Sr3Fe3Sc (space group Pmmn, No. 59); ML-DFT (r2SCAN); LSPR quality factor −ε′/ε″ (λ = 633 nm): 0.11
SrPt2AuB (space group P4mm, No. 99); ML-DFT (r2SCAN); reflectivity for light of wavelength 633 nm: 57.6 %